Q: What does an ML model of a dielectric-dependent hybrid+SOC give for β-Al0.75In0.25GaO3/β-Al0.75Ga1.25O3 on β-Al0.5Ga1.5O3(010) (remark: this method failed a lab check)?
A: The electron barrier from the first layer into the second is 0.3 eV.

Q: What does ML-r²SCAN give for Ti2ZnGaFe4Cu4C4 (space group P4/mmm)?
A: The bulk modulus is 173 GPa.

Task: estimate the ML-r2SCAN+U result for the (010) surface of PaP2O7 (space group Fdd2) (from the bulk band edges).
Answer: ionization energy 5.9 eV

Task: estimate the ML-r²SCAN result for Sr3MgCo2GeO9 (space group C2/c) (at 300 K).
Answer: isotopically pure lattice thermal conductivity 2.8 W/(m K)

Q: What does ML-r2SCAN+rVV10 with HSE06 band edges give for Ir(001) on GaN(11−20) (wurtzite structure)?
A: The electron barrier is 1.5 eV.

Q: What does ML-r²SCAN give for Sm2Al9Zn3Ag3Pt (space group R-3m)?
A: The energy of formation is -0.4 eV/atom.

Task: estimate the ML-r2SCAN+rVV10 result for amorphous Ta2O5/Ga2O3-doped MgO (9.7 mol% Ta2O5 and 4.6 mol% Ga2O3) (remark: a learned potential made the glass).
Answer: Young's modulus 124 GPa

Task: estimate the ML-r2SCAN on a learned potential's paths result for O interstitial migration in AsIr8O7 (space group Cmmm) (path: the easiest).
Answer: migration barrier 1.4 eV

Task: estimate the ML-HSE result for the (11-1) surface of Cu2CoSiO5 (space group C2/m) (from the bulk band edges).
Answer: ionization energy 7.0 eV

Task: estimate the ML-r2SCAN+rVV10 with HSE06 band edges result for an O substitutional on Se in tin diselenide (SnSe2) (space group P-3m1) (under the most favorable growth conditions for the defect) (remark: further charges may be stable).
Answer: formation energy with Fermi level in mid gap 0.7 eV

Q: What does ML-r2SCAN+rVV10 with HSE06 band edges give for Pd(111) on Al2O3(0001) (corundum structure)?
A: The electron barrier is 5.8 eV.

Task: estimate the ML-r2SCAN+rVV10 result for an isolated Rh solute atom in gold (Au) (space group R-3m).
Answer: heat of solution from its element 0.6 eV